Surrogate-model predictions

Fm-3m SrS(100) on C2/m Zn2V2O7(110) by surrogate r2SCAN+rVV10 -> work of separation 0.72 J/m²
Ti3O (10-10) (P-31c) grown on HfB12 (111) (Fm-3m) by surrogate r2SCAN+rVV10 -> work of separation 5.52 J/m²